Machine-learning estimates, not calculations

formula; method; remark; result
I41/amd Sn(110) on P63/mmc Ru(0001); ML-r2SCAN+rVV10; -; work of interfacial separation 3 J m-2
hexagonal Hf(0001)/rutile RuO₂(110); ML-r2SCAN+rVV10; -; work of interfacial separation 5.9 J m-2
hexagonal Ta₅N₆(0001)/rhombohedral Ti₂O₃(0001); ML-r2SCAN+rVV10; -; work of interfacial separation 4.7 J m-2
CoAl(110) in contact with Mo₂N(100); ML-r2SCAN+rVV10; this method has passed no lab check, and failed one on pairs that react; work of separation (WoS) 3.5 J m-2
orthorhombic BeSiN₂(010)/orthorhombic Cs₂P₃(001); ML-r2SCAN+rVV10; -; work of interfacial separation 0.5 J m-2
Fm-3m SrF2(110) on Cmc21 BaZnF4(010); ML-r2SCAN+rVV10; -; work of interfacial separation 1.1 J m-2
orthorhombic CuTe(001)/monoclinic MnPS₃(001); ML-r2SCAN+rVV10; this method failed a lab check: work of separation; work of interfacial separation 0.2 J m-2
Pnma Ru2Si(010) on F-43m SiC(110); ML-r2SCAN+rVV10; this method failed a lab check: work of separation; work of interfacial separation 3.8 J m-2
MAX-phase Ti₂GaN(0001)/tetragonal RbAlF₄(100); ML-r2SCAN+rVV10; this method failed a lab check: work of separation; work of interfacial separation 0.7 J m-2
orthorhombic Zr₃AlN(021)/cubic LuPd(100); ML-r2SCAN+rVV10; -; work of interfacial separation 3.5 J m-2
cubic Laves phase NdPt₂(111)/B2 ErMg(110); ML-r2SCAN+rVV10; -; work of interfacial separation 2.9 J m-2
cubic TiN(100)/rhombohedral In₆WO₁₂(0001); ML-r2SCAN+rVV10; this method failed a lab check: work of separation; work of interfacial separation 1.7 J m-2